Calculated results with some random noise added

| Crystal | System | Functional | Remark | (2+/+) CTL above the VBM [eV] |
|---|---|---|---|---|
| m-HfO2 | substitutional Y impurity at the Hf site adjacent to a substitutional Mg impurity at the Hf site | approximate HSE06 | the host may rearrange around Mg_Hf–Y_Hf(+2); the host may rearrange around Mg_Hf–Y_Hf(+1) | 0.23 |